A fitted model's guesses for real and hypothetical materials.

We ran ML-r²SCAN+rVV10 on the ScSe(100) (Fm3̄m)/Ba₃SiO₅(001) (I4/mcm) interface (remark: this method failed a lab check) and found that its work of separation per unit area is 0.86 J/m2.
When a solid solution of manganese in silver at a temperature of 400 K is calculated with ML-DFT-r2SCAN, the ΔG_seg (bulk → GB) is -0.02 eV.
When the cesium thallium copper fluoride CsTlCuF₆ (Imma, #74) is calculated with ML-DFT-r2SCAN, the E_form is -2.22 eV/atom.
We ran ML-DFT-r2SCAN on amorphous Fe79Ni13B8 (remark: a learned potential made the glass) and found that its mass density is 7.68 g/cc.
When Sc₄GeSe₃ (Pnnm, #58) is calculated with ML-DFT-r2SCAN, the bulk modulus B is 83 GPa.
When Ge solute in hcp Co at 650 K is calculated with ML-DFT-r2SCAN, the ΔG_seg (bulk → GB) is -0.28 eV.
When the amorphous HfSiO₄–Re₃Ti interface is calculated with ML-DFT-r2SCAN (remark: a learned potential made the glass), the work of adhesion Wad for rigid separation is 2.23 J/m2.
We ran ML-DFT-r2SCAN on amorphous SiO₂/HfO₂ with a mixed-oxide dipole layer (75% Ho, 25% Zr) (remark: a learned potential made the glass; this method failed a lab check; the HfO2 is largely crystalline) and found that its change in threshold voltage is -0.278 V.
When glassy Hf–Y–O–N (22.4 at.% Hf, 19 at.% Y, 29.3 at.% O and 29.3 at.% N) is calculated with ML-r²SCAN+rVV10 (remark: a learned potential made the glass), the formation energy per atom is -2.73 eV/atom.
We ran ML-DFT-HSE06 on intermetallic Bi₂Pd₂Ga (P4/mbm, #127) and found that its predicted E_gap is 0.00 eV.
We ran ML-r²SCAN+rVV10 on a neutral Ca vacancy in Ca4AsPO (Cmcm) (Ca-rich) and found that its formation energy is 3.91 eV.
We ran ML-DFT-r2SCAN on TePd₃O₂ (R3̄c, #167) and found that its ρ(300 K) is 48 μΩ-cm.
When Siᵢ diffusion in niobium silicide NbSi₂ (Cmcm, #63) (path: the easiest) is calculated with ML-r²SCAN on a learned potential's paths, the migration energy is 0.69 eV.
We ran ML-PBEsol + spin-orbit coupling on intermetallic Ba₄AgAl (P4/mmm, #123) and found that its ρ(300 K) is 73 μΩ-cm.
We ran ML-DFT-r2SCAN on Ca2WO5 (C2) and found that its shear modulus of elasticity is 33.3 GPa.
We ran ML-DFT-HSE06 on ordered Zr₀.₇₅Ti₀.₂₅VO₃N (Cm, #8) (remark: without LO-TO splitting) and found that its highest Γ-point phonon frequency is 964 cm^-1.